{"formula": "Ca15VZn12Fe3Sn2Ge3", "sg": "P2/m", "xc": "ML-r2SCAN meta-GGA", "cohesive energy [eV/atom]": 2.73}
{"formula": "Y4Ga2Ni7Ir2Rh2", "sg": "P-4m2", "xc": "ML-r2SCAN meta-GGA", "cohesive energy [eV/atom]": 5.25}
{"formula": "Ca2In6Co4As3W2", "sg": "I4/mmm", "xc": "ML-r2SCAN meta-GGA", "cohesive energy [eV/atom]": 3.84}
{"formula": "La2AgAuZn4", "sg": "Amm2", "xc": "ML-r2SCAN meta-GGA", "cohesive energy [eV/atom]": 2.94}
{"formula": "MnOs6", "sg": "P63/m", "xc": "ML-r2SCAN meta-GGA", "cohesive energy [eV/atom]": 7.28}
{"formula": "Li3Ga3WO6(AsO4)2", "sg": "P321", "xc": "ML-r2SCAN meta-GGA", "cohesive energy [eV/atom]": 4.91}
{"formula": "RbTlTe", "sg": "Pnma", "xc": "ML-r2SCAN+rVV10", "cohesive energy [eV/atom]": 2.65}
{"formula": "Zr3Fe6Mo", "sg": "P21/m", "xc": "ML-r2SCAN meta-GGA", "cohesive energy [eV/atom]": 5.16}
{"formula": "Rb3HoZrNpSe6", "sg": "C222", "xc": "ML-r2SCAN+rVV10", "cohesive energy [eV/atom]": 4.60}
{"formula": "La2RuRh3Sb4", "sg": "P-4m2", "xc": "ML-r2SCAN meta-GGA", "cohesive energy [eV/atom]": 4.96}
{"formula": "LiCd2Zn2AlO6", "sg": "P1", "xc": "ML-r2SCAN+rVV10", "cohesive energy [eV/atom]": 4.29}
{"formula": "MgPdSn2", "sg": "R3m", "xc": "ML-r2SCAN meta-GGA", "cohesive energy [eV/atom]": 3.40}